# Machine-learning estimates for possibly hypothetical materials

With ML-r2SCAN, we obtain for VPdAl2 (C2/m, #12) a lowest plasmon frequency of 17 eV.
Calculations on YRu2Al2C (P4/mmm, #123) with ML-r2SCAN yield a lowest plasmon frequency of 17 eV.
Calculations on Sr2AlCu7AgBi3 (Immm, #71) with ML-r2SCAN yield a lowest plasmon frequency of 12 eV.
Calculations on SrAlP (P4/nmm) with ML-r2SCAN+rVV10 yield a lowest plasmon frequency of 13 eV.
With ML-r2SCAN+rVV10, we obtain for PbPuTe2 (R-3m, #166) a lowest plasmon frequency of 14 eV.
With ML-r2SCAN, we obtain for Ca6NiAl5 (Cmmm) a lowest plasmon frequency of 12 eV.
Calculations on Ti5N6 (P63/mcm) with ML-r2SCAN yield a lowest plasmon frequency of 11 eV.
Calculations on CoNiMo2RhS8 (R-3m, #166) with ML-r2SCAN yield a lowest plasmon frequency of 22 eV.